ML-DFT-r2SCAN gives the (310) facet of orthorhombic Ba2Fe2N3 (space group Cmce) a work function of 2.31 eV.